{"formula": "La3MgAs3Se10", "sg": "P21, no. 4", "case": "point defect Se_As", "xc": "ML-r2SCAN+rVV10 with HSE06 band edges", "remark": "further charges may be stable", "(0/-1) acceptor level above the valence band [eV]": 0.8}